## amorphous Fe–P (55 at.% Fe and 45 at.% P)
ML-r²SCAN results
remark: a learned potential made the glass
formation energy: -0.17 eV atom⁻¹